Rough figures, taken from calculations and perturbed at random

Crystal; Case; Functional; Remark; ε(1+/2+) − Ev [eV]
ferroelectric orthorhombic hafnium oxide; defect pair of a F substitutional on O and an Al substitutional on Hf; approximate HSE; the host may rearrange around Al_Hf–F_O(+2); 0.29